Estimated by a model fitted to DFT

When a vacancy–chromium defect pair (V_{O}–Cr_{i}) in θ-aluminum oxide is calculated with ML-estimated DFT-HSE06, the binding energy for V_{O}^{0} + Cr_{i}^{0} → (V_{O}–Cr_{i})^{0} (energy cost of separating the pair) is 1.29 eV.
When a boron–scandium defect pair (B_{In}–Sc_{In}) in bixbyite indium(III) oxide is calculated with ML-DFT-HSE06, the binding energy for Fermi level at the host's own trapped hole's level (energy cost of separating the pair) is 0.25 eV.
We ran estimated DFT-HSE06 on a hafnium–lithium defect pair (Hf_{Al}–Li_{i}) in w-aluminum nitride and found that its binding energy for Hf_{Al}^{+1} + Li_{i}^{+1} → (Hf_{Al}–Li_{i})^{+2} (energy cost of separating the pair) is -0.43 eV.
We ran ML-predicted DFT-HSE06 on a carbon–manganese defect pair (C_{i}–Mn_{i}) in monoclinic hafnia (P2_1/c) and found that its binding energy for EF = Ev + Eg/2 (energy cost of separating the pair) is 1.14 eV.
When an arsenic–fluorine defect pair (As_{Zr}–F_{O}) in ordered Hf0.5Zr0.5O2 (Pc) (alloy in an ordered configuration) is calculated with ML-DFT-HSE06, the binding energy for neutral pair from neutral constituents (energy cost of separating the pair) is 2.66 eV.
When H on C's site next to Si on C's site in C (Fd-3m) is calculated with estimated DFT-HSE06, the binding energy for EF = Ev + Eg/2 (energy cost of separating the pair) is 2.69 eV.
When a scandium–nickel defect pair (Sc_{Zr}–Ni_{i}) in monoclinic zirconium dioxide (P2_1/c) is calculated with ML-DFT-HSE06, the binding energy for Sc_{Zr}^{-1} + Ni_{i}^{+2} → (Sc_{Zr}–Ni_{i})^{+1} (energy cost of separating the pair) is 0.75 eV.
We ran surrogate DFT-HSE06 on an aluminum–aluminum defect pair (Al_{Si}–Al_{Si}) in beta-silicon nitride and found that its binding energy for EF = Ev + Eg/2 (energy cost of separating the pair) is -0.75 eV.
When a tungsten–nitrogen defect pair (W_{Mo}–N_{i}) in 2H-molybdenum disulphide is calculated with estimated DFT-HSE06, the binding energy for W_{Mo}^{0} + N_{i}^{-1} → (W_{Mo}–N_{i})^{-1} (energy cost of separating the pair) is 0.07 eV.
We ran ML-estimated DFT-HSE06 on La on Ga's site next to interstitial H in InGaZnO4 (P2/m) (an ordered alloy) and found that its binding energy for La_{Ga}^{0} + H_{i}^{+1} → (La_{Ga}–H_{i})^{+1} (energy cost of separating the pair) is 0.28 eV.
When a beryllium–titanium defect pair (Be_{Mg}–Ti_{Mg}) in B1 magnesium oxide is calculated with ML-predicted DFT-HSE06, the binding energy for neutral pair from neutral constituents (energy cost of separating the pair) is 0.44 eV.
When a potassium–nitrogen defect pair (K_{i}–N_{i}) in 4H-silicon carbide (P6_3mc) is calculated with ML-estimated DFT-HSE06, the binding energy for K_{i}^{+1} + N_{i}^{-1} → (K_{i}–N_{i})^{0} (energy cost of separating the pair) is 1.33 eV.
We ran ML-predicted DFT-HSE06 on a silicon–tantalum defect pair (Si_{Ga}–Ta_{Ga}) in monoclinic gallium(III) oxide and found that its binding energy for EF = Ev + Eg/2 (energy cost of separating the pair) is -0.51 eV.
We ran ML-DFT-HSE06 on a gallium–nitrogen defect pair (Ga_{Si}–N_{Ge}) in zinc-blende Si0.5Ge0.5 (F-43m) (alloy in an ordered configuration) and found that its binding energy for n-type limit, EF = Ec (energy cost of separating the pair) is 0.23 eV.
When a calcium–zinc defect pair (Ca_{Zn}–Zn_{i}) in wurtzite zinc oxide is calculated with ML-estimated DFT-HSE06, the binding energy for Ca_{Zn}^{0} + Zn_{i}^{+2} → (Ca_{Zn}–Zn_{i})^{+2} (energy cost of separating the pair) is 0.46 eV.
When a copper–lutetium defect pair (Cu_{Ga}–Lu_{Ga}) in ZB gallium arsenide is calculated with ML-estimated DFT-HSE06, the binding energy for Cu_{Ga}^{-1} + Lu_{Ga}^{0} → (Cu_{Ga}–Lu_{Ga})^{-1} (energy cost of separating the pair) is 0.1 eV.
We ran ML-DFT-HSE06 on a titanium-vacancy complex (Ti_{Ge}–V_{Ge}) in diamond-cubic germanium and found that its binding energy for Ti_{Ge}^{0} + V_{Ge}^{-1} → (Ti_{Ge}–V_{Ge})^{-1} (energy cost of separating the pair) is 0.92 eV.
We ran surrogate DFT-HSE06 on C on S's site next to N on S's site in zinc-blende ZnS (F-43m) and found that its binding energy for neutral pair from neutral constituents (energy cost of separating the pair) is 1.3 eV.
When a sulfur–scandium defect pair (S_{O}–Sc_{Si}) in alpha-quartz silica is calculated with surrogate DFT-HSE06, the binding energy for neutral pair from neutral constituents (energy cost of separating the pair) is 2.2 eV.
We ran surrogate DFT-HSE06 on Sr on Y's site next to interstitial Be in cubic Y2O3 (Ia-3) and found that its binding energy for Sr_{Y}^{-1} + Be_{i}^{0} → (Sr_{Y}–Be_{i})^{-1} (energy cost of separating the pair) is 0.12 eV.
When a nitrogen–scandium defect pair (N_{Se}–Sc_{W}) in 2H-tungsten diselenide is calculated with surrogate DFT-HSE06, the binding energy for p-type limit, EF = Ev (energy cost of separating the pair) is 0.67 eV.
We ran ML-predicted DFT-HSE06 on Se on Si's site next to interstitial H in diamond cubic Si (Fd-3m) and found that its binding energy for Se_{Si}^{+1} + H_{i}^{-1} → (Se_{Si}–H_{i})^{0} (energy cost of separating the pair) is 1.42 eV.
We ran ML-DFT-HSE06 on Ge on Ga's site next to interstitial H in CuAu-I ordered InGaAs2 (P-4m2) (an ordered alloy) and found that its binding energy for Ge_{Ga}^{+1} + H_{i}^{+1} + 2 e⁻ → (Ge_{Ga}–H_{i})^{0} (energy cost of separating the pair) is 0.05 eV.
When a magnesium–niobium defect pair (Mg_{Ti}–Nb_{Ti}) in rutile (titanium dioxide) is calculated with ML-predicted DFT-HSE06, the binding energy for neutral pair from neutral constituents (energy cost of separating the pair) is 2.77 eV.
We ran ML-predicted DFT-HSE06 on an arsenic–rhenium defect pair (As_{La}–Re_{La}) in rhombohedral perovskite LAO and found that its binding energy for As_{La}^{0} + Re_{La}^{+1} → (As_{La}–Re_{La})^{+1} (energy cost of separating the pair) is 0.66 eV.